Output of a DFT surrogate for materials that may not exist (not calculations).

formula	space group	method	remark	result
Ag3CaCd3O26Pu6	Cmmm	ML-DFT-r2SCAN	-	saturation magnetization 0.080 T
Ti2AgIn3	P4/mmm	ML-DFT-r2SCAN	-	bulk/shear modulus ratio 1.94
Ge/Al0.1875Ga0.8125P heterojunction, (001) orientation, at the in-plane lattice constant of Ge	-	ML-HSE06+SOC	-	predicted band gap E_g of Al0.1875Ga0.8125P 1.35 eV
ordered In0.25Al0.75Sb	P-43m	ML-DFT-r2SCAN	-	polaron binding energy E_pol (electron) 4 meV
Sc(0001)–Hf-terminated orthorhombic perovskite-type SrHfO3(010) interface	-	ML-r2SCAN+rVV10	this method failed a lab check	wetting angle 62 deg
Ca-Y-Cu compound CaYCu2	Amm2	ML-DFT-r2SCAN	-	interband ε_2 at 1.5 eV 17.3
AuSb2O6	P21/c	ML-DFT-r2SCAN	-	ρλ product along the best axis 111 ×10⁻¹⁶ Ω m²
YPdC	C2/m	ML-DFT-r2SCAN	-	max. plasma freq. 4.79 eV
Ir-Rh-Sn compound Ir2RhSn	I4/mmm	ML-DFT-r2SCAN	-	longitudinal sound velocity 4.99 km/s
Zr3SnC	Pm-3m	ML-DFT-r2SCAN	-	interband ε_2 at 1 eV 31.0
Li3BiTe3 (lithium bismuth telluride)	R-3	ML-r2SCAN+rVV10	-	upper limit of the phonon spectrum 336 cm-1
CaF2MoO5Te	P21/c	ML-r2SCAN shifted to the HSE06 gap	-	589 nm birefringence 0.165
Ru3P (ruthenium phosphide)	P63cm	ML-DFT-r2SCAN	-	interband ε_2 at 3 eV 21.9
TiMn3V4O15	P-1	ML-r2SCAN+U	-	splitting between the top valence band and the next same-spin band 0.081 eV
Ag2Os2Re2Si4Zn9Zr7	P4/nmm	ML-DFT-r2SCAN	-	bare intraband plasma frequency ħω_p 2.57 eV
La6Zr2Ti8O3 (lanthanum zirconium titanium oxide)	Pm-3m	ML-DFT-r2SCAN	-	SOC-corrected cohesive energy 5.10 eV/atom